Machine-learning estimates, not calculations

- Fm-3m Ca(100) on C2/m Al2O3(100): estimated r2SCAN+rVV10 (remark: this method failed a lab check: work of separation) work of separation W_sep 0.5 J/m^2
- Im-3m W(111) on I4/mmm TaNi2(112): estimated r2SCAN+rVV10 work of separation W_sep 5.2 J/m^2
- film of Y(0001) on IrO2(101) (rutile structure): estimated r2SCAN+rVV10 (remark: this method has passed no lab check, and failed one on pairs that react) work of separation W_sep 5.8 J/m^2
- Pm-3m NbRh3(110) on P6_3/mmc CuAlO2(10-10): estimated r2SCAN+rVV10 (remark: this method failed a lab check: work of separation) work of separation W_sep 1.5 J/m^2
- Cmcm YGe(001) on I-42d CaGeN2(001): estimated r2SCAN+rVV10 (remark: this method failed a lab check: work of separation) work of separation W_sep 2.1 J/m^2
- Im-3m Nb(110) on Pcca BiGaO3(001): estimated r2SCAN+rVV10 (remark: this method failed a lab check: work of separation) work of separation W_sep 2.2 J/m^2
- Pnma NdGaO3(001) on F-43m ScPtSb(110): estimated r2SCAN+rVV10 work of separation W_sep 1.8 J/m^2
- I4/mmm NbGa3(001) on Pnma Pd3B(001): estimated r2SCAN+rVV10 work of separation W_sep 2.9 J/m^2
- Pnma NiGe(011) on C2/c PrNbO4(22-1): estimated r2SCAN+rVV10 (remark: this method failed a lab check: work of separation) work of separation W_sep 0.9 J/m^2
- R-3m Bi(01-15) on P6_3/mmc PtSb(10-11): estimated r2SCAN+rVV10 work of separation W_sep 1.2 J/m^2
- P6/mmm ThIr5(0001) on Pmmn Cu3Al(100): estimated r2SCAN+rVV10 work of separation W_sep 4.6 J/m^2
- film of Ga(010) on HfN(001) (rock salt structure): estimated r2SCAN+rVV10 (remark: this method has passed no lab check, and failed one on pairs that react) work of separation W_sep 2.1 J/m^2
- film of Pt(001) on In2O3(11−20) (corundum structure): estimated r2SCAN+rVV10 (remark: this method failed a lab check: a work of adhesion's change between two substrates) work of separation W_sep 1.7 J/m^2
- Pnma MoGe2(100) on P6_222 NbGe2(0001): estimated r2SCAN+rVV10 work of separation W_sep 2.6 J/m^2
- Pm-3m Pd3Sn(110) on Pnnm CrB4(101): estimated r2SCAN+rVV10 work of separation W_sep 3.2 J/m^2
- P-3m1 PtSe2(0001) on I4/mmm MoSi2(001): estimated r2SCAN+rVV10 work of separation W_sep 0.9 J/m^2